Estimates, from a fitted model

# ML-estimated Debye temperature [kelvins]; ML-estimated thermal conductivity k [W/(m K)]; ML-estimated bulk modulus [GPa]; ML-estimated modulus of rigidity [GPa]
Fm-3m Mg0.96Co0.04O | 910 18.7 165 124
Mn0.532Ir2.128Rh5B2 | 340 15.5 276 105
Ti3Al0.34Ga0.66 | 450 6.8 112 58
NdAlAu4 | 190 16.1 118 31.8
RbGa4 | 260 28.7 40.2 24.4
cubic La2B3 (I-43d, no. 220) | 410 18.7 96 63
YbPt2B2C | 300 13.5 202 78
ScV2 | 280 14.7 105 26.5
NbNi2Ge | 230 10.0 182 46.9
BaWO3 | 410 42.8 189 91
Pt0.11Rh0.89 | 430 107 262 133
Nd2ZnP3 | 330 2.16 79 45.0
AlCrCu2 | 360 39.8 116 52
V4In20Te | 180 4.44 57 27.1
Al0.1Ti0.9 | 430 8.0 103 51
TbRh3C | 330 8.2 194 71
Ge2SbTe5 | 180 0.67 35.5 19.0
Gd4Ti(SO)4 | 330 1.56 97 47.7